Estimated by a model fitted to DFT

Q: What does ML-predicted r2SCAN+rVV10 give for the Nb4N5 (100)/Ta2C (0001) interface?
A: The ideal work of separation (W_sep) is 3.88 J/m^2.